compound & method & remark & result \\
\hline
hexagonal RhTe (10-11) deposited on tetragonal KAlF$_{4}$ (001) & ML-r²SCAN+rVV10 & this method failed a lab check & work of separation W$_{sep}$ 0.21 J/m² \\
In0.375Ga0.625P/Al0.8125Ga0.1875As on GaAs0.9375Sb0.0625(001) & ML-HSE06+SOC & this method failed a lab check & valence band offset E$_{v}$(In$_{0.375}$Ga$_{0.625}$P) − E$_{v}$(Al$_{0.8125}$Ga$_{0.1875}$As) 0.04 eV \\